These calculated values have been blurred a little, so none is exact

- ferroelectric orthorhombic hafnium oxide, substitutional C on the O site (C_O): approximate HSE06 charge-state transition level (+3/+2) referenced to the VBM 3.14 eV
- ordered Hf0.5Zr0.5O2 in No. 7, substitutional F on the O site (F_O), atomically ordered alloy: approximate HSE06 charge-state transition level (+1/0) referenced to the VBM 5.03 eV